Surrogate-model predictions

Crystal & Functional & Remark & Work of separation [J m⁻²] \\
\hline
Bi(0001) on Ta3N5(110) (pseudobrookite structure) & ML-r²SCAN+rVV10 & this method failed its lab check & 0.57 \\
Co2Si(001) on top of V3Sn(100) & ML-r²SCAN+rVV10 & - & 4.49 \\
In2Ge2O7(010) on top of CaZnF4(101) & ML-r²SCAN+rVV10 & - & 1.37 \\
Mo(110) on top of SrMg2N2(0001) & ML-r²SCAN+rVV10 & this method failed a lab check: work of separation & 1.93 \\
ScPd3(111) on top of SnS2(0001) & ML-r²SCAN+rVV10 & this method failed a lab check: work of separation & 1.46 \\
Pm-3m Ni3Si(100) on I-42d SiO2(001) & ML-r²SCAN+rVV10 & this method failed a lab check: work of separation & 2.43 \\
V3Sb(110) on top of GaSb(110) & ML-r²SCAN+rVV10 & this method failed a lab check: work of separation & 3.49 \\
Ca(001) in contact with C-terminated ζ-Fe2N-type W2C(110) & ML-r²SCAN+rVV10 & this method has passed no lab check, and failed one on pairs that react & 2.65 \\
Ca2AsI(10-11) on top of LuTaO4(010) & ML-r²SCAN+rVV10 & - & 0.49 \\
MgGeAs2(001) on top of Cu2ZnGeTe4(001) & ML-r²SCAN+rVV10 & - & 1.19 \\
Rh(111) on top of Pt(110) & ML-r²SCAN+rVV10 & - & 4.15 \\
Cr2AlC(0001) on top of ThS2(011) & ML-r²SCAN+rVV10 & this method failed a lab check: work of separation & 2.33 \\